Machine-learning estimates, not calculations

Sc on Al's site next to Zr on Al's site in wurtzite AlN [P63mc] was studied in ML-DFT-HSE06, where its binding energy (positive if they attract) (Sc_Al(0) + Zr_Al(+1) → Sc_Al–Zr_Al(+1)) equals 0.01 eV. Within ML-DFT-r2SCAN, diffusion of interstitial Zr in rhombohedral LaAlO3 (q = +2) is found to have a migration barrier of 1.84 eV. Within estimated DFT-r2SCAN, diffusion of interstitial vanadium in 3C-SiC (q = +3) is found to have a migration barrier of 2.83 eV. The (Na_Ce + Y_Ce) complex in ceria (CeO2) [Fm-3m, no. 225] was studied in surrogate DFT-HSE06 (remark: shallow levels aren't counted), where its transition level above valence band (0/-1) equals 0.9 eV.